A fitted model's guesses (not calculations)

ML-r²SCAN run on Ba6Cu2Sn7 in C2/m finished: plasma frequency = 1.98 eV
ML-r²SCAN run on Na3Pt5 in P4/mmm finished: plasma frequency = 5.32 eV
ML-r²SCAN run on SmPdCd in P-62m finished: plasma frequency = 3.57 eV
ML-r²SCAN run on Hf2ScGa4 in I4/mmm finished: plasma frequency = 4.10 eV
ML-r²SCAN run on VFeGe2 in Pbam finished: plasma frequency = 1.78 eV
ML-r²SCAN run on Ga8As7N in F-43m finished: plasma frequency = 0.98 eV
ML-r²SCAN run on NiPdTe3 in Cmc21 finished: plasma frequency = 3.37 eV
ML-r²SCAN run on Sn4PdIn12 in Im-3m finished: plasma frequency = 5.62 eV